Formula, Symmetry, Method, Remark, Result
hexagonal CrBeP, P-62m, ML-r²SCAN, -, shear modulus 78 GPa
tetragonal HfCo3Pd2Rh, P4/nmm, ML-r²SCAN, -, resistivity ρ at 300 K 19.3 μΩ cm
"S-Sb-Ga glass (11 at.% Sb and 5 at.% Ga, balance S)", -, ML-HSE, a learned potential made the glass, estimated bandgap without tail states 2.26 eV
Ni(001) on top of LaInO3(001), -, ML-r²SCAN+rVV10, this method failed a lab check, work of interfacial separation per unit area 2.14 J/m²